In place of calculations or measurements, all entries below give a machine-learned model's estimate of what the named method would yield. Some random noise has been added.

In ML-predicted HSE06, the binding energy associated with a single Ti interstitial with Sr on the Si sublattice as its nearest neighbour in 4H-SiC (remark: all defects neutral) is 3.8 eV.
The short answer is that the ML-predicted HSE06 defect-pair binding energy for the nearest-neighbour pair of one Te atom in place of a host O atom and a single O interstitial in α-quartz SiO2 (remark: all defects neutral) is 2.0 eV.
Here the binding energy (neutral pair relative to its separate neutral parts, positive if bound) for Br occupying one Si site and Pt occupying one Si site in adjacent positions in the Si (Fd-3m) lattice is given by ML-predicted HSE06 as 1.9 eV.
If you need the minimum segregation energy (interface minus semiconductor interior, at the most favourable site) for the PdSi/Si(110) interface with interstitial Co (remark: an idealized interface), ML-predicted r2SCAN gives -1.5 eV.
Our ML-predicted r2SCAN estimate of the interfacial dopant segregation energy for an interface between Yb and Si(110) containing Ga on the Si sublattice (remark: an idealized interface) is about -0.7 eV.
If ML-predicted r2SCAN is used for the Rh(111)/Ni2B(101) (CuAl2 structure) boundary decorated with S impurities at 8.6e14 cm⁻² (remark: not checked against measurements), the resulting film-substrate work of separation (including relaxation, with the impurity remaining on the surface where it is more stable) is 1.56 J/m².
Entry for the first-neighbour pair formed by Ag occupying one In site and Cu substituting for In in InP (F-43m): ML-predicted HSE06 pair binding energy (neutral charge states, negative if unbound) = 0.25 eV.
For the defect in Ge made by adding one O atom in an interstitial position to a vacant site bordered by one Se in substitutional positions, the trapping energy (energy released when the neutral cluster binds one more neutral interstitial) expected from ML-predicted HSE06 is 1.2 eV.
The ML-predicted r2SCAN data give the segregation energy per dopant atom for a single Nb interstitial at the interface of BaSi6 on Si(001) (remark: an idealized interface) as about -1.0 eV.
